hexagonal TaCo₂ [P6₄22, No. 181], neutral Ta-site vacancy, Ta-rich by ML-r2SCAN => formation energy E_f 3.1 eV
tetragonal LaTh₂Bi₂Pd₃ [I4/mcm, No. 140], neutral La-site vacancy, La-rich by ML-r²SCAN+rVV10 => formation energy E_f 3.5 eV
tetragonal AgMn₂GaS₄ [I4̄2m, No. 121], neutral S-site vacancy, S-rich by ML-r²SCAN+rVV10 => formation energy E_f 3.2 eV
monoclinic Ca₂HfTiO₆ [P2₁/c, No. 14], neutral O-site vacancy, O-rich by ML-r2SCAN => formation energy E_f 6.6 eV